Estimated by a model fitted to DFT

## cubic CdTe, pair made of a La atom occupying a Cd lattice site and a Cl atom occupying a Te lattice site
surrogate HSE06 hybrid DFT results
E<sub>bind</sub> for Cl<sub>Te</sub><sup>•</sup> + La<sub>Cd</sub><sup>•</sup> → (Cl<sub>Te</sub>–La<sub>Cd</sub>)<sup>••</sup> (isolated defects minus complex): -0.07 eV

## bixbyite In<sub>2</sub>O<sub>3</sub>, pair made of a Sb atom occupying an In lattice site and a N atom occupying an O lattice site
ML-HSE06 hybrid DFT results
E<sub>bind</sub> for N<sub>O</sub><sup>•</sup> + Sb<sub>In</sub><sup>••</sup> → (N<sub>O</sub>–Sb<sub>In</sub>)<sup>•••</sup> (isolated defects minus complex): -0.32 eV

## 4H-SiC, pair made of an interstitial Fe atom and an interstitial Be atom
surrogate HSE06 hybrid DFT results
E<sub>bind</sub> for neutral pair from neutral constituents (isolated defects minus complex): 0.78 eV

## m-HfO<sub>2</sub>, pair made of a native O interstitial and an interstitial Mn atom
surrogate HSE06 hybrid DFT results
E<sub>bind</sub> for Mn<sub>i</sub><sup>••••</sup> + O<sub>i</sub><sup>×</sup> → (Mn<sub>i</sub>–O<sub>i</sub>)<sup>••••</sup> (isolated defects minus complex): 0.34 eV

## wurtzite AlN (space group P63mc), Ga on Al's site next to Te on N's site
ML-HSE06 hybrid DFT results
E<sub>bind</sub> for Ga<sub>Al</sub><sup>×</sup> + Te<sub>N</sub><sup>••</sup> → (Ga<sub>Al</sub>–Te<sub>N</sub>)<sup>••</sup> (isolated defects minus complex): 0.23 eV

## monoclinic ZrO<sub>2</sub> (space group P2<sub>1</sub>/c), pair made of an interstitial Be atom and a Ba atom occupying a Zr lattice site
estimated HSE06 hybrid DFT results
remark: shallow levels aren't counted
(0/-2) level relative to the valence band maximum: 4.65 eV

## diamond cubic Si, pair made of an interstitial N atom and Ga at a substitutional site
estimated HSE06 hybrid DFT results
E<sub>bind</sub> for E<sub>F</sub> at the CBM (isolated defects minus complex): 0 eV

## wurtzite GaN (space group P6<sub>3</sub>mc), pair made of a native Ga interstitial and an interstitial Fe atom
ML-HSE06 hybrid DFT results
remark: shallow levels aren't counted
(+5/+4) level relative to the valence band maximum: 0.09 eV

## ordered Hf<sub>0.5</sub>Zr<sub>0.5</sub>O<sub>2</sub> (space group Pc), pair made of a Cu atom occupying a Zr lattice site and a C atom occupying an O lattice site, long-range-ordered alloy
estimated HSE06 hybrid DFT results
E<sub>bind</sub> for Fermi level at the host's own trapped hole's level (isolated defects minus complex): 2.19 eV

## C (space group Fd-3m), Cl on C's site next to interstitial Cu
ML-HSE06 hybrid DFT results
E<sub>bind</sub> for Cl<sub>C</sub><sup>×</sup> + Cu<sub>i</sub>′ → (Cl<sub>C</sub>–Cu<sub>i</sub>)′ (isolated defects minus complex): 3.69 eV

## 2H-WS<sub>2</sub>, pair made of the W vacancy and a Zn atom occupying a W lattice site
ML-predicted HSE06 hybrid DFT results
E<sub>bind</sub> for Zn<sub>W</sub><sup>×</sup> + V<sub>W</sub>′ → (Zn<sub>W</sub>–V<sub>W</sub>)′ (isolated defects minus complex): 1.49 eV

## bixbyite Sc<sub>2</sub>O<sub>3</sub>, pair made of a Ta atom occupying a Sc lattice site and a Fe atom occupying a Sc lattice site
surrogate HSE06 hybrid DFT results
remark: shallow levels aren't counted
(-2/-3) level relative to the valence band maximum: 5.66 eV

## beta-Ga2O3 (space group C2/m), Al on Ga's site next to Mo on Ga's site
ML-HSE06 hybrid DFT results
E<sub>bind</sub> for Al<sub>Ga</sub><sup>×</sup> + Mo<sub>Ga</sub><sup>•</sup> → (Al<sub>Ga</sub>–Mo<sub>Ga</sub>)<sup>•</sup> (isolated defects minus complex): -0.02 eV

## zinc-blende InP, pair made of the P vacancy and a F atom occupying a P lattice site
estimated HSE06 hybrid DFT results
remark: shallow levels aren't counted
(+1/0) level's depth below the conduction band minimum: 0.24 eV

## sinoite (Si<sub>2</sub>N<sub>2</sub>O), pair made of the Si vacancy and N on the O site
ML-HSE06 hybrid DFT results
remark: shallow levels aren't counted
(0/-1) level's depth below the conduction band minimum: 4.06 eV

## α-Al<sub>2</sub>O<sub>3</sub> (space group R-3c), pair made of a Ta atom occupying an Al lattice site and an As atom occupying an O lattice site
estimated HSE06 hybrid DFT results
E<sub>bind</sub> for neutral pair from neutral constituents (isolated defects minus complex): 3.65 eV